Estimates for ideal, clean interfaces

Within estimated r²SCAN+rVV10, a tetragonal GeO2(101)/trigonal Ag2BaS2(0001) stack is found to have a work of separation of 0.5 J/m².

a hexagonal Pt2B(0001)/cubic PbSe(110) stack was studied in estimated r²SCAN+rVV10 (remark: this method failed a lab check: work of separation), where its work of separation equals 1.6 J/m².

Within estimated r²SCAN+rVV10, the zircon-structured YVO4(110)–TiN(001) interface (remark: this method failed a lab check: a work of adhesion's change between two substrates) is found to have a work of separation of 1 J/m².

an orthorhombic NiGe(101)/tetragonal FePt(100) stack was studied in estimated r²SCAN+rVV10, where its work of separation equals 3.7 J/m².

R-3m B13C2(0001) on P63/mmc MoTe2(0001) was studied in estimated r²SCAN+rVV10 (remark: this method failed a lab check: work of separation), where its work of separation equals 1.1 J/m².

a cubic Ca(110)/tetragonal CuGaS2(101) stack was studied in estimated r²SCAN+rVV10 (remark: this method failed a lab check: work of separation), where its work of separation equals 2.2 J/m².

Within estimated r²SCAN+rVV10, an orthorhombic InS(010)/hexagonal BeO(10-10) stack is found to have a work of separation of 0.9 J/m².

Within estimated r²SCAN+rVV10, a cubic HoTl(100)/hexagonal WC(10-10) stack is found to have a work of separation of 4 J/m².

Within estimated r²SCAN+rVV10, a hexagonal ZnO(10-10)/tetragonal BaHI(001) stack is found to have a work of separation of 0.4 J/m².

the SiC(10−10) (4H type)–Pb(001) interface was studied in estimated r²SCAN+rVV10 (remark: this method failed its lab check), where its work of separation equals 1.7 J/m².

Within estimated r²SCAN+rVV10, P63/mmc Ru(0001) on Fm-3m NaI(110) (remark: this method failed a lab check: work of separation) is found to have a work of separation of 0.8 J/m².

P212121 KAs(001) on R-3m CuGaO2(01-12) was studied in estimated r²SCAN+rVV10, where its work of separation equals 0.6 J/m².